At the ML-r2SCAN with HSE06 band edges level, the Si (001)/YCu₂ interface, with segregated Li (remark: this method failed a lab check) shows an electron Schottky barrier of 0.2 eV.
According to ML-r2SCAN with HSE06 band edges, TiGa3 on AlN(10-10) (remark: this method failed a lab check) has an electron Schottky barrier of 2.4 eV.
At the ML-r2SCAN with HSE06 band edges level, the AlGaAs₂ (001)/Nb₃Ge interface (remark: this method failed a lab check) shows an electron Schottky barrier of 0.9 eV.
According to ML-r2SCAN with HSE06 band edges, the InGaP₂ (110)/Hf₂Ga₃ interface (remark: this method failed a lab check) has an electron Schottky barrier of 0.8 eV.